Output of a DFT surrogate for materials that may not exist (not simulated directly).

amorphous La18Sb55Se27 (at.%) was studied in ML-r2SCAN+rVV10 (remark: a learned potential made the glass), where its mean bond length equals 2.851 Å.
Within ML-r2SCAN+rVV10, amorphous Na2O–Al2O3 (58 mol% Na2O, 42 mol% Al2O3) (remark: a learned potential made the glass) is found to have a mean bond length of 2.174 Å.
Within ML-r²SCAN, amorphous Cu77B8P15 (at.%) (remark: a learned potential made the glass) is found to have a mean bond length of 2.494 Å.
amorphous Nb88W7Ge5 (at.%) was studied in ML-r2SCAN+rVV10 (remark: a learned potential made the glass), where its mean bond length equals 2.984 Å.